Crystal, Theory, Remark, ΔEv (CaHfO3 relative to NaNbO3) [eV]
"CaHfO3/NaNbO3 heterojunction, pseudomorphic on K0.5Ag0.5TaO3(001)", an ML model of a dielectric-dependent hybrid + spin-orbit coupling, this method failed a lab check, -0.43